Output of a DFT surrogate for possibly hypothetical materials

NiZn2Au6 in P42/mnm, tetragonal by ML-DFT-r2SCAN => reflectance at 550 nm 66.0 %